Estimated by a model fitted to DFT

Crystal & Functional & Remark & W_sep [J m-2] \\
\hline
Sn-terminated 211 MAX-structured Ti2SnC(0001) with a CuZn(110) overlayer & surrogate r²SCAN+rVV10 & this method has passed no lab check, and failed one on pairs that react & 1.94 \\
cubic Co2FeAl(111) on hexagonal Ni3N(0001) & surrogate r²SCAN+rVV10 & - & 4.13 \\
cubic Ca(111) on rhombohedral MoS2(0001) & surrogate r²SCAN+rVV10 & this method failed a lab check: work of separation & 1.4 \\
cubic LaBi(100) on tetragonal NiF2(100) & surrogate r²SCAN+rVV10 & this method failed a lab check: work of separation & 0.92 \\
tetragonal VNi3(101) on hexagonal Ru(0001) & surrogate r²SCAN+rVV10 & - & 5.28 \\
trigonal BaSb2O6(11-20) on trigonal Tm2O2S(01-11) & surrogate r²SCAN+rVV10 & - & 1.14 \\
orthorhombic KAuO2(010) on tetragonal BaO2(001) & surrogate r²SCAN+rVV10 & - & 0.24 \\
P63/mmc BaNiO3(10-10) on Fm-3m Li2O(111) & surrogate r²SCAN+rVV10 & - & 0.7 \\
Cmcm TiSi2(010) on Im-3m V(110) & surrogate r²SCAN+rVV10 & - & 5.1 \\
cubic Pd(111) on rhombohedral Ba3W2O9(01-12) & surrogate r²SCAN+rVV10 & this method failed a lab check: work of separation & 0.79 \\
tetragonal TaP(001) on tetragonal CoPt(101) & surrogate r²SCAN+rVV10 & - & 5.09 \\
cubic YP(100) on cubic Li2O(111) & surrogate r²SCAN+rVV10 & this method failed a lab check: work of separation & 0.48 \\
cubic YSe(100) on tetragonal RuO2(100) & surrogate r²SCAN+rVV10 & - & 3.19 \\
Im-3m Fe(111) on R-3 MgPSe3(0001) & surrogate r²SCAN+rVV10 & this method failed a lab check: work of separation & 2.05 \\
tetragonal Ti5Si4(001) on cubic NbIr3(111) & surrogate r²SCAN+rVV10 & - & 4.3 \\
tetragonal In(101) on hexagonal Sc5Ge3(0001) & surrogate r²SCAN+rVV10 & - & 2 \\